Surrogate-model predictions

| Crystal | Method | Remark | Work of separation [J/m²] |
|---|---|---|---|
| β-W (110)/hexagonal AgCoO2 (10-10) | ML-r²SCAN+rVV10 | this method failed a lab check: work of separation | 3 |
| I4/mmm In(110) on P-1 HfZrO4(110) [baddeleyite (110)] | ML-r²SCAN+rVV10 | this method failed a lab check: work of separation | 0.8 |
| Fm-3m Co2MnSi(111) on Fm-3m LiF(100) | ML-r²SCAN+rVV10 | this method failed a lab check: work of separation | 0.5 |
| orthorhombic SrCO3 (101)/cubic KBr (100) | ML-r²SCAN+rVV10 | - | 0.3 |